compound  symmetry  case  theory  energy cost of swapping two nearby atoms [eV]
Ta₃Se  Pmmn, #59  selenium–tantalum anti-site defect pair, charge: 0  ML-DFT (r2SCAN)  2.63
Mg₃GePo₄  Pm3̄m, #221  magnesium–germanium anti-site defect pair, charge: 0  ML-DFT (r2SCAN)  -0.08